Values estimated by a neural network for possibly hypothetical materials (not first-principles results).

MoSi₂(110) (I4/mmm) grown on B₆As(011̄2) (R3̄m) | ML-r2SCAN+rVV10 (remark: this method failed a lab check) | work of separation: 2.85 J/m²
Ar(110) (Fm3̄m) grown on Gd₃BiO₃(100) (C2/m) | ML-r2SCAN+rVV10 (remark: this method failed a lab check) | work of separation: 0.18 J/m²